ML estimates for real and hypothetical materials (not first-principles results):

We ran ML-r²SCAN on Y2OSeF2 [P63/m] and found that its phonon contribution to the Helmholtz free energy (T = 200 K) is 31.7 meV/atom.
We ran ML-r²SCAN on GdBiV2O8 [I-4m2] and found that its phonon contribution to the Helmholtz free energy (T = 200 K) is 52.9 meV/atom.